Estimates, from a fitted model

For each compound: ML-estimated thermal conductivity λ [W/(cm K)]; ML-estimated Young's modulus E [GPa]; ML-estimated bulk modulus B [GPa]; ML-estimated θ_D [kelvin]; ML-estimated linear expansion coefficient [ppm/K]
Ba2SrMg2Cu4Sb6: 0.0124, 69, 49.7, 250, 17.0
TmCuSb2: 0.221, 73, 76, 210, 14.9
Hg3Si2Se6: 0.0064, 37, 32.0, 150, 16.1
Ba2P2Pt3O11: 0.0332, 90, 89, 290, 11.0
Rb3RhCl6: 0.0071, 20, 17.2, 170, 37.8
K3Zn6As4Br3O21: 0.0133, 55, 43.5, 300, 19.6
CaMg(TiO3)2: 0.0290, 260, 171, 670, 11.4
Ca2LaI4Br3: 0.0060, 22, 16.7, 140, 26.0
GeCd2: 0.121, 66, 59, 230, 18.5
Ce2SeO2: 0.0355, 120, 93, 310, 11.8
F-43m Zn0.168Ba0.672Be0.04Mg0.12Se: 0.0086, 57, 43.7, 210, 16.3
Sc2Ta3N7: 0.064, 370, 261, 540, 6.5
Zr0.7Ti0.3S3: 0.0332, 65, 45.8, 310, 12.0
ScSbSe2S: 0.0144, 53, 39.3, 220, 13.2
In3Sc5O12: 0.091, 200, 183, 540, 7.9
Mn2Ge3: 0.066, 140, 93, 390, 17.8
NH4RbF2: 0.0126, 22, 16.3, 270, 31.3
R-3c K4SnCl6: 0.0069, 20, 14.8, 190, 35.6
Mg0.9Cd0.1Te: 0.0286, 33, 39.1, 190, 5.1
Ge0.9Si0.1O2: 0.080, 90, 63, 420, 8.2
Tb3Ga5S12: 0.0179, 78, 63, 310, 10.1
Nd9In3OsS20: 0.0092, 80, 70, 280, 12.3
LaYSiSe3S2: 0.0100, 68, 57, 260, 12.3
V4SiTe4: 0.0178, 70, 44.9, 240, 15.6